Neither calculated nor measured, every value below is a machine-learned model's estimate of what the named method would find. Some random noise has been added.

The table lists the ML-predicted r2SCAN+rVV10 work of separation (relaxed separated slabs minus the joined interface, per unit area, with the impurity on its preferred side) for the Cr(110)/NaTaO3(001) (orthorhombic perovskite structure) stack with 8.6 atoms of F per square nanometre between the layers (remark: this method failed a lab check: a work of adhesion's change between two substrates) as 1.4 J/m².
As for a film of Cu(001) on ζ-Fe2N-type V2C(111) with 3.4 atoms/nm² of C at the interface (remark: not checked against measurements), the work of separation with ML-predicted r2SCAN comes out at about 2.7 J/m².
The entry for Ru(0001) on BaO-ended cubic perovskite-type BaSnO3(001) with B impurities at 7.9e14 cm⁻² trapped beneath the film (remark: not checked against measurements) records the ML-predicted r2SCAN work of separation (relaxed separated slabs minus the joined interface, per unit area, with the impurity on its preferred side) as 2.5 J/m2.
Entry for the Cu(111)/B2O3(01-11) (trigonal boria structure) stack with 5.1 atoms/nm² of S between the layers (remark: this method failed a lab check: a work of adhesion's change between two substrates): ML-predicted r2SCAN+rVV10 work of separation = about 0.30 J/m².
In the case of an overlayer of Na(110) on Sn-ended 211 MAX-type Zr2SnC(0001) with 9.7 atoms of O per square nanometre at the buried interface (remark: not checked against measurements), the relaxed separation work (lower of the values for leaving the impurity on the film or on the substrate) from ML-predicted r2SCAN is about 1.2 J/m2.
Property: film-substrate work of separation (including relaxation, with the impurity remaining on the surface where it is more stable); system: the interface between Al(111) and rock salt-type HfC(110) containing Cl at an areal density of 4.4 nm^-2 (remark: this method has passed no lab check, and failed one on pairs that react); ML-predicted r2SCAN+rVV10 value: 2.33 J/m2.
For the work of separation after relaxation of Ni(111) in contact with baddeleyite-type ZrO2(111) across an interface containing 0.10 ML of H (remark: this method failed a lab check: a work of adhesion's change between two substrates), ML-predicted r2SCAN+rVV10 yields about 1.43 J/m2.
When CoAl(110) on TiC(001) (rock salt structure) with P at 0.10 monolayer coverage where the two meet (remark: this method has passed no lab check, and failed one on pairs that react) is treated with ML-predicted r2SCAN+rVV10, the separation energy per unit area (after relaxation, impurity kept on the side that minimizes the energy) is 2.07 J/m².
For an overlayer of Sn(100) on B-ended aluminium diboride-type ZrB2(0001) with 8.0e14 atoms/cm² of F at the buried interface (remark: not checked against measurements), the relaxed work of separation (impurity left on the energetically preferred surface) expected from ML-predicted r2SCAN is 1.0 J/m2.
When the Ba(110)/MoC(10-10) (tungsten carbide structure) stack with 4.7e14 S atoms per square centimetre between the layers (remark: not checked against measurements) is treated with ML-predicted r2SCAN, the interfacial work of separation is 0.7 J/m².
Next is the Bi(0001)/V-ended V2AlC(0001) (211 MAX structure) junction incorporating 12.2 atoms/nm² of Cr (remark: this method has passed no lab check, and failed one on pairs that react), where ML-predicted r2SCAN+rVV10 puts the relaxed separation energy per unit area at 2.4 J/m².
The short answer is that the ML-predicted r2SCAN relaxed work of separation for an interface holding an amount of O equivalent to 1.71 ML between Ca(111) and Ti-ended 211 MAX-type Ti2AlC(0001) (remark: not checked against measurements) is about 2.86 J/m2.
For Tl(0001) on rock salt-type TiC(001) with N at 7.4 atoms per nm² trapped beneath the film (remark: not checked against measurements), we find the ML-predicted r2SCAN relaxed work of separation (impurity left on the energetically preferred surface) to be 0.7 J/m².
For the Al(111)/TaSi2(11-21) (C40 structure) junction incorporating 1/4 ML of Cl (remark: not checked against measurements), the interfacial work of separation at the ML-predicted r2SCAN level of theory is about 0.8 J/m2.
For the film-substrate work of separation (including relaxation, with the impurity remaining on the surface where it is more stable) for a layer of Au(111) on a substrate of rock salt-type KCl(001) with S at a coverage of 1/3 ML sandwiched between them (remark: not checked against measurements), the ML-predicted r2SCAN value is 0.1 J/m2.
For the Ir(111)/O-ended delafossite-type PtCoO2(0001) interface after the addition of a sheet density of 4.2e14 H atoms per cm² (remark: this method has passed no lab check, and failed one on pairs that react), the ML-predicted r2SCAN+rVV10 interfacial work of separation is 1.85 J/m2.
Next is an interface holding B at 1.25 monolayer coverage between Sn(100) and C40-type TaSi2(10-11) (remark: this method has passed no lab check, and failed one on pairs that react), where ML-predicted r2SCAN+rVV10 puts the relaxed work of separation (impurity left on the energetically preferred surface) at about 0.8 J/m2.
In ML-predicted r2SCAN, the work of separation (relaxed, with the impurity staying on whichever surface gives the lower energy) associated with Pb(001)/TiO2-ended cubic perovskite-type SrTiO3(001) with Cl impurities at 6.6e14 cm⁻² between film and substrate (remark: not checked against measurements) is about 0.7 J/m2.
